hexagonal Zr<sub>5</sub>Al<sub>3</sub>C(0001)/rhombohedral CaCN<sub>2</sub>(01-12)
functional: ML-r2SCAN+rVV10 with HSE06 band edges
remark: this method failed a lab check
electron barrier: 1.79 eV

SnO monolayer in contact with Zn(0001)
functional: ML-r2SCAN+rVV10 with HSE06 band edges
remark: this method failed a lab check
electron barrier: 1.63 eV

Ba<sub>2</sub>SrCa<sub>3</sub>Mg<sub>3</sub>As<sub>6</sub> in Pnma, No. 62, temperature: 300
functional: ML-r2SCAN+rVV10
mean lattice thermal conductivity with one isotope of each element at 300 K by the Boltzmann equation in r2SCAN: 1.87 W/(m K)

Fm-3m Al(100) on P-3m1 MgBr2(0001), fit 2
functional: ML-r2SCAN+rVV10
remark: this method failed a lab check
work of separation: 0.20 J/m²